| Formula | Space group | System | Method | Remark | Result |
|---|---|---|---|---|---|
| Li3Mn4PaO12 | Im-3 | - | ML-r2SCAN+U | - | bulk modulus K 200 GPa |
| Sb2O2(SeO3) | P4mm | - | ML-r2SCAN+rVV10 | - | bulk modulus K 45.6 GPa |
| film of Pt3Sn(111) on CuAl2-type Mo2B(101) | - | - | ML-r2SCAN+rVV10 | this method failed a lab check | work of separation W_sep 4.13 J/m^2 |
| MgIrGa2 | P21/c | Mg migration by the vacancy mechanism, path: the easiest | ML-r2SCAN on a learned potential's paths | - | migration energy 2.05 eV |
| film of YPt3 on ZnO(0001) | - | - | ML-DFT-r2SCAN | - | specific interface energy γi -0.53 J/m^2 |
| amorphous Ge31Si10S26Se33 | - | - | an ML model of a learned potential | - | mass density (ρ) 3.57 g cm⁻³ |
| amorphous SrO-SiO2-HfO2 (33 mol% SiO2 and 15 mol% HfO2, balance SrO) | - | - | ML-r2SCAN+rVV10 | a learned potential made the glass | formation energy E_f -3.33 eV atom⁻¹ |
| amorphous Hf0.8Ba0.2O1.8 on Ge | - | - | ML-r2SCAN with hybrid band edges | a learned potential made the glass; this method failed a lab check | conduction-edge offset (Hf0.8Ba0.2O1.8 relative to Ge) 2.80 eV |
| Y3Co3In | Cmcm | (110) surface | ML-DFT-r2SCAN | - | vacuum work function 3.02 eV |
| Sr4Yb4GaIr2Pb3O22 | P21 | - | ML-DFT-r2SCAN | - | formation energy from the elements -2.28 eV atom⁻¹ |
| Y5Zr3Si3Ni2 | P-3m1 | - | ML-DFT-r2SCAN | - | formation energy from the elements -0.56 eV atom⁻¹ |
| (102) SbAs3Se6 surface | P21/m | - | ML-r2SCAN+rVV10 | - | valence band maximum below the vacuum level 5.12 eV |